| formula | space group | system | method | formation energy [eV] |
|---|---|---|---|---|
| CaCN2 | R-3m | neutral V_Ca, Ca-rich | ML-DFT-r2SCAN | 8.45 |